Within ML-DFT (r2SCAN), dilute-limit Mn incorporation in Cu is found to have an E_sol relative to the pure solute element of 0.2 eV.

tetragonal Li2CuSbSe4 [I-42m] was studied in ML-hybrid DFT (HSE06), where its ion-clamped dielectric constant equals 7.0.

the In0.375Ga0.625As0.875Sb0.125/AlxGa1−xSb (x = 0.5625) interface on InP(001) was studied in ML-HSE06+SOC (remark: this method failed a lab check), where its conduction band step from In0.375Ga0.625As0.875Sb0.125 to Al0.5625Ga0.4375Sb equals 0.8 eV.

Within ML-r2SCAN with HSE06 band edges, a Ru2P contact to O-terminated diamond(111) (remark: this method failed a lab check) is found to have a Schottky barrier Φn of 3.7 eV.